Surrogate-model predictions for possibly hypothetical materials (not first-principles results):

[ML-r2SCAN+U] ZnWO₄ (zinc tungstate) (I4₁/a, No. 88) (remark: without LO-TO splitting): highest optical phonon frequency at Γ = 914 1/cm
[ML-r2SCAN] SrGa₂O₄ (strontium gallate) (Cm, No. 8) (remark: without LO-TO splitting): highest optical phonon frequency at Γ = 789 1/cm